Q: What does ML-r²SCAN+rVV10 give for amorphous Pb60La18Zr16Hf6 oxynitride with 5% N (remark: a learned potential made the glass)?
A: The bond length (mean) is 2.317 Å.

Q: What does ML-r²SCAN give for a-W71Ni5B24 (remark: a learned potential made the glass)?
A: The bond length (mean) is 2.691 Å.

Task: estimate the ML-r²SCAN+rVV10 result for non-crystalline 74.2ZnO·15.1In2O3·10.7Al2O3 (remark: a learned potential made the glass).
Answer: bond length (mean) 2.002 Å

Task: estimate the ML-r²SCAN+rVV10 result for amorphous Al44Ca31B25 oxide (remark: a learned potential made the glass).
Answer: bond length (mean) 1.977 Å

Task: estimate the ML-r²SCAN+rVV10 result for non-crystalline 50TiO2·22In2O3·28ZnO (remark: a learned potential made the glass).
Answer: bond length (mean) 2.044 Å

Task: estimate the ML-r²SCAN+rVV10 result for non-crystalline 25.6In2O3·24.8Ga2O3·34.6HfO2·15TiO2 (remark: a learned potential made the glass).
Answer: bond length (mean) 2.046 Å

Task: estimate the ML-r²SCAN+rVV10 result for non-crystalline 87.4ZnO·5.3In2O3·7.4SnO2 (remark: a learned potential made the glass).
Answer: bond length (mean) 2.013 Å

Task: estimate the ML-r²SCAN+rVV10 result for non-crystalline Ge12Se59S29 (remark: a learned potential made the glass).
Answer: bond length (mean) 2.293 Å

Task: estimate the ML-r²SCAN+rVV10 result for non-crystalline 24B2O3·40ZrO2·18.4Ta2O5·17.6Al2O3 (remark: a learned potential made the glass).
Answer: bond length (mean) 1.876 Å

Task: estimate the ML-r²SCAN+rVV10 result for amorphous Mo76H24 at 3.004 g/cm³ (remark: a learned potential made the glass).
Answer: bond length (mean) 2.227 Å

Task: estimate the ML-r²SCAN+rVV10 result for non-crystalline 74.2SiO2·20.8B2O3·5K2O (remark: a learned potential made the glass).
Answer: bond length (mean) 1.747 Å

Task: estimate the ML-r²SCAN+rVV10 result for non-crystalline 48.6SrO·40.9ZrO2·5.5Al2O3·5Y2O3 (remark: a learned potential made the glass).
Answer: bond length (mean) 2.320 Å